At the ML-r²SCAN+rVV10 level, ScSb (space group Fm-3m, cubic) (remark: without LO-TO splitting) shows a top zone-centre optical mode of 214 cm^-1.